Estimates, from a fitted model

Sc0.4Nd0.6Sb is known to have a room-temperature ML-estimated elastic constant C44 of 32.4 GPa.